Machine-learning estimates, not calculations

BeO (P63mc), Mo_int in charge state +3, wurtzite by ML-predicted r2SCAN => energy barrier for diffusion (excluding formation) 2.17 eV
wurtzite GaN (P63mc), Li_Ga-Cr_i pair by surrogate HSE06 => Fermi-level-dependent binding energy at mid-gap 3.44 eV
CdTe (F-43m), Si on interstitial sites, q = +4, zinc-blende by estimated r2SCAN => diffusion barrier 1.38 eV
monoclinic HfO2, interstitially diffusing Co carrying total charge +3 by surrogate r2SCAN => migration energy 3.76 eV
C (Fd-3m), 1NN complex of substitutional N on the C site with an interstitial Fe atom by surrogate HSE06 => pair binding energy (N_C(0) + Fe_i(0) → N_C–Fe_i(0)) 2.81 eV
molybdenite (MoS2) (P63/mmc), W_Mo-S_i complex by ML-HSE06 => defect-pair binding energy for W_Mo(0) + S_i(0) → W_Mo–S_i(0) 0.21 eV
hexagonal La2O3 (P-3m1), Ag at a site normally held by La next to Ge substituting for La by estimated HSE06 => binding energy (positive if they attract) (Ag_La(-2) + Ge_La(-1) → Ag_La–Ge_La(-3)) 0.14 eV
Al2O3 (C2/m), S migration by the interstitial mechanism, θ-phase, charge +2 by surrogate HSE06 => migration energy 0.8 eV
zinc-blende GaAs (F-43m), complex of tin on the gallium site and substitutional titanium on the gallium sublattice by estimated HSE06 => binding energy of the +2 complex -0.26 eV
bixbyite In2O3 (Ia-3), single S atom replacing O immediately neighbouring the V_In defect by estimated HSE06 => energy released by the reaction S_O(+2) + v_In(0) → S_O–v_In(+2) 4.68 eV
3C-SiC, one Cu atom in an interstitial position in the first coordination shell of the Na-on-Si substitution by ML-estimated HSE06 (remark: shallow levels aren't counted) => transition level above valence band (0/-1) 0.82 eV
monoclinic ZrO2, extra O atom between lattice sites in the first coordination shell of an extra Mn atom between lattice sites by ML-predicted HSE06 (remark: shallow levels aren't counted) => transition level for 0/-1 relative to the VBM 3.25 eV